## orthorhombic dipotassium tetrafluorozincate (Pbam, no. 55)
ML-HSE06 results
birefringence: 0.01

## Y4NiMg12 (I-4m2)
ML-r2SCAN results
interband ε2 (3 eV): 9

## trigonal ZnBeNa₂H₆ (P3, no. 143)
ML-r2SCAN + SOC results
valence spin splitting coefficient α: 0.079 eV Å

## K₂Pt (111) (Fm-3m) on top of HfO₂ (110) (Pca2₁)
ML-r2SCAN+rVV10 with HSE06 band edges results
conduction offset (film less substrate): -2.1 eV

## triclinic TbLi₂KCl₆ (P-1, no. 2)
ML-r2SCAN+U+rVV10 shifted to the HSE06 gap results
efficiency of an ideal solar cell 0.5 μm thick by direct absorption: 0 %

## rhombohedral LaBaAsTe (R3m, no. 160)
ML-r2SCAN+rVV10 results
vibrational free energy (100 K): 11 meV/atom

## trigonal FeTi₂ (P-3m1, no. 164)
ML-r2SCAN results
unscreened plasma energy of free electrons: 3.7 eV

## triclinic Zn₃NiPd₃ (P-1, no. 2)
ML-r2SCAN results
resistivity times mean free path: 12 ×10⁻¹⁶ Ω m²

## cubic BiDy₃O₆ (Ia-3, no. 206)
ML-HSE06 results
remark: 4f levels left out
estimated least direct gap: 3.7 eV

## RuAsSe (P213), at 300 K
ML-r2SCAN results
isochoric heat capacity: 2.2 MJ/(m³ K)

## monoclinic BAsSe₃ (P2₁/c, no. 14)
ML-r2SCAN results
cohesive energy: 3.5 eV/atom

## orthorhombic Ba₂SrGe₃Pt₂ (Pmn2₁, no. 31)
ML-r2SCAN results
colour CIELAB (L*): 71

## hexagonal ScAl₃Ga₂Sr₅ (P-6m2, no. 187)
ML-r2SCAN results
elastic constant (C44): 22 GPa

## triclinic Si₂₄TeSe₄₇ (P1, no. 1)
ML-r2SCAN results
electron Frohlich coupling: 1.1

## rhombohedral lanthanum orthoborate (R-3c, no. 167)
ML-r2SCAN results
Debye temperature of the mean phonon frequency: 913 K

## monoclinic IrZr₂NaTe₆ (C2/m, no. 12)
ML-r2SCAN results
lead of parallel spins over the best other order: -3 meV per magnetic atom